Output of a DFT surrogate for known or invented materials:

[ML-r²SCAN] Pd, dilute solid solution of tantalum: solution energy referenced to the solute's elemental chemical potential = -2.93 eV
[ML-r²SCAN+rVV10] C (P63/mmc), dilute V solute: solution energy referenced to the solute's elemental chemical potential = 4.45 eV